ML estimates for materials that may not exist (not calculations).

ML-r²SCAN+U and HSE06 run on PrCrO3 [Pnma] finished: total (electronic + ionic) dielectric constant = 17.9
ML-r²SCAN with HSE06's shift run on melt-quenched amorphous Si0.51Al0.3Sr0.19O1.01N0.433 (remark: a learned potential made the glass; this method failed a lab check) finished: predicted Tauc band gap = 5.18 eV
ML-HSE06 run on C12H10N2O3 [P-1] finished: predicted band gap E_g = 3.05 eV
ML-r2SCAN run on MoSiP3O11(10-14) slab [R-3c] finished: ionisation energy = 6.11 eV
ML-r2SCAN run on V6Rh16In7(111) slab [Fm-3m] finished: r2SCAN-calculated adsorption energy E_ads for NH3 = -1.13 eV
ML-PBEsol run on Ti4TaNb2C2N5 [R-3m] finished: formation energy = -1.46 eV atom⁻¹
ML-r2SCAN run on TlLu2Ga3 [C2/m] finished: plasma energy = 3.50 eV
ML-HSE06 + spin-orbit coupling run on In0.1875Al0.125Ga0.6875As0.875Sb0.125–InSb heterointerface on GaAs(110) (remark: this method failed a lab check) finished: VBO (In0.1875Al0.125Ga0.6875As0.875Sb0.125 relative to InSb) = -1.23 eV
ML-r²SCAN+rVV10 run on Zr3Zn2Cr6CdSe18 [Cc], temperature: 300 finished: Tr(κ_L)/3 of the isotopically pure material at 300 K (BTE, r2SCAN functional) = 3.03 W/mK
ML-r2SCAN run on Ti3Sn7O20 [Cmmm], 300 K finished: κ_L (isotopically pure) = 16.8 W/mK
ML-r²SCAN+U run on CuSn2GeN4O15 [P21], 300 K finished: κ_L (isotopically pure) = 1.09 W/mK
ML-r2SCAN run on GaCrO3(11-20) slab [R3c], from the bulk band edges finished: ionisation energy = 6.68 eV
ML-HSE06 + spin-orbit coupling run on GaAs1−xSbx (x = 0.3125)–GaAs1−xSbx (x = 0.6875) heterointerface on AlAs0.3125Sb0.6875(001) (remark: this method failed a lab check) finished: CBO (GaAs0.3125Sb0.6875 relative to GaAs0.6875Sb0.3125) = 0.26 eV
ML-r²SCAN+rVV10 run on CuPd (110)/La2SiO5 (−101) (X1 oxyorthosilicate type) (remark: this method failed a lab check) finished: work of separation W_sep = 1.11 J m⁻²
an ML model of a dielectric-dependent hybrid + spin-orbit coupling run on β-Al0.5In0.5GaO3/β-Ga2O3 on β-AlIn0.25Ga0.75O3(−201) (remark: this method failed a lab check) finished: CBO (β-Ga2O3 relative to β-Al0.5In0.5GaO3) = -0.09 eV
ML-r2SCAN run on YMnSC2 [I-4m2] finished: predicted band gap E_g = 0.00 eV